{"compound": "orthorhombic GaNi5Pt6", "space_group": "Cmmm", "method": "ML-r2SCAN", "bulk resistivity at room temperature [μΩ·cm]": 8.2}
{"compound": "orthorhombic AuErIn", "space_group": "Imma", "method": "ML-r2SCAN", "bulk resistivity at room temperature [μΩ·cm]": 31.0}
{"compound": "trigonal Fe3Sn4V3", "space_group": "P-3m1", "method": "ML-r2SCAN", "bulk resistivity at room temperature [μΩ·cm]": 99}
{"compound": "trigonal Hf12Mg3N16Ta", "space_group": "P3m1", "method": "ML-r2SCAN", "bulk resistivity at room temperature [μΩ·cm]": 47}
{"compound": "orthorhombic Rb2S6Ta3", "space_group": "Cmc21", "method": "ML-r2SCAN", "bulk resistivity at room temperature [μΩ·cm]": 113}
{"compound": "cubic AgRh2S4", "space_group": "Fd-3m", "method": "ML-r2SCAN", "bulk resistivity at room temperature [μΩ·cm]": 240}
{"compound": "orthorhombic C2NbPt", "space_group": "Pnma", "method": "ML-r2SCAN", "bulk resistivity at room temperature [μΩ·cm]": 53}
{"compound": "Sc4TaGe3", "space_group": "I4/mcm", "method": "ML-r2SCAN", "bulk resistivity at room temperature [μΩ·cm]": 122}
{"compound": "triclinic AsSc4Te", "space_group": "P-1", "method": "ML-r2SCAN", "bulk resistivity at room temperature [μΩ·cm]": 116}
{"compound": "monoclinic Ca5Co10O8S12", "space_group": "P21/m", "method": "ML-r2SCAN", "bulk resistivity at room temperature [μΩ·cm]": 106}
{"compound": "SrHg2Zn2", "space_group": "I4/mmm", "method": "ML-PBEsol", "bulk resistivity at room temperature [μΩ·cm]": 20.0}
{"compound": "triclinic CuTe4TiTl8", "space_group": "P-1", "method": "ML-r2SCAN", "bulk resistivity at room temperature [μΩ·cm]": 165}
{"compound": "monoclinic AgCa2Ni", "space_group": "P21/m", "method": "ML-r2SCAN", "bulk resistivity at room temperature [μΩ·cm]": 13.6}
{"compound": "trigonal CoCuNi15Pt31", "space_group": "P3m1", "method": "ML-r2SCAN", "bulk resistivity at room temperature [μΩ·cm]": 12.0}
{"compound": "monoclinic Al2B17Ta3V2", "space_group": "C2/m", "method": "ML-PBEsol", "bulk resistivity at room temperature [μΩ·cm]": 17.4}
{"compound": "rhombohedral ordered Hf0.75Zr0.25N", "space_group": "R-3m", "method": "ML-r2SCAN", "bulk resistivity at room temperature [μΩ·cm]": 16.8}